NbN(110) covered by Pt(001) by ML-r2SCAN+rVV10 (remark: this method failed a lab check) → ideal work of separation 4.09 J/m^2
Na3B5P2O14 (C2/c, No. 15), Na(P) defect by ML-HSE06 (remark: further charges may be stable) → acceptor level (-1/0) above Ev 2.35 eV
amorphous GeCaON (27 at.% Ge, 13.3 at.% Ca, 44.1 at.% O and 15.5 at.% N) by ML-r2SCAN+rVV10 (remark: a learned potential made the glass) → E_form -1.81 eV atom⁻¹
RaCa2As2 (P-3m1), interstitial Ra, in the growth that favours it most by ML-r2SCAN+rVV10 with HSE06 band edges (remark: further charges may be stable) → ΔHf (EF = E_VBM + Eg/2) 0.78 eV
CuRh2Si (P4/mmm, No. 123) by ML-r2SCAN → plasma energy ħω_p 5.08 eV
ZrSr2Ge6Te8S4 (I4/mmm, No. 139), V(S) migration, ion charge: -2, path: the easiest by ML-r2SCAN+rVV10 on a learned potential's paths → Em 1.21 eV
amorphous Si9Ge14Se69S8 by ML-HSE06 (remark: a learned potential made the glass) → predicted electronic gap not counting tail states 2.50 eV
(111)-oriented Bi7Sn5CdLi surface (Pnma, No. 62) by ML-r2SCAN → O adsorption energy (r2SCAN) 0.06 eV